Neural-network predictions for possibly hypothetical materials:

Crystal & Space group & Case & Method & Energy of formation [eV] \\
\hline
monoclinic Ho5S7 & C2/m & V_Ho^{0}, Ho-rich & ML-DFT-r2SCAN & 2.97 \\
rhombohedral Cu15La2Zn2 & R-3m & V_Zn^{0}, Zn-rich & ML-DFT-r2SCAN & 1.31 \\